Rough figures, taken from calculations and perturbed at random

Crystal	Symmetry	Case	Theory	Remark	Migration energy for two-dimensional diffusion in the (0 0 1) plane [eV]
wurtzite aluminum nitride	P63mc	vacancy-assisted diffusion of substitutional calcium on aluminum sites, q = -4	approximate hybrid DFT (HSE06)	The guest and the vacancy have formal charges of one sign, so they may repel, and be kept together only by the definition	2.9